Sc5PrSb4 in P4/mmm / ML-DFT (r2SCAN) / elastic stiffness C13: 38 GPa
Mn5CoN12 in C2/m / ML-r2SCAN+U+rVV10 shifted to the HSE06 gap / νd: 7.9
PaRhO4 in I41md / ML-hybrid DFT (HSE06) / αe: 11.5 Å³ per formula unit
Re6SnC in R-3 / ML-DFT (r2SCAN) / electronic density of states at the Fermi level N(EF): 0.605 per eV per atom
CaYb(CN2)I2 in P-31m / ML-DFT (r2SCAN) / cohesive energy (E_coh): 4.75 eV atom⁻¹
MnMoC in Pnma / ML-DFT (r2SCAN) / transport spin polarisation: -12 %
PbCu2Se3O9 in P42/m / ML-r2SCAN+U shifted to the HSE06 gap / absorption threshold for vertical transitions at α = 1 μm⁻¹: 3.67 eV
NiSc5Gd2TbP8 in Cm / ML-DFT (r2SCAN) / reflectivity for light of wavelength 650 nm: 40.3 %
B5H8N12O5 in P-1 / ML-r2SCAN+SOC / conduction-band spin-splitting constant α: 0.0000 eV Å
CdCaSrAs2 in Cmc21 / ML-r2SCAN and r2SCAN+rVV10 / highest polar longitudinal optical phonon frequency: 250 cm-1
C17H13MgAs3O6 in C2 / ML-r2SCAN+rVV10 shifted to the HSE06 gap / n∞: 1.83
CuTiP in Pmma / ML-r2SCAN+rVV10 / spin polarisation at the Fermi level: 0 %
PtRu3P2 in C2/m / ML-DFT (r2SCAN) / absorption cross section per unit volume of a small sphere in water from 700 to 1350 nm: 4.60 μm²/μm³
Ti3Bi4GeO14 in R-3m / ML-DFT (r2SCAN) / electron DOS mass mde: 2.37 m_0
Ag2InCaSr4 in P312 / ML-DFT (r2SCAN) / P-wave velocity VP: 2.99 km/s
K2HfH2Br4 in I4/mmm / ML-r2SCAN+rVV10 / basal-plane hole effective mass: 1.99 m_0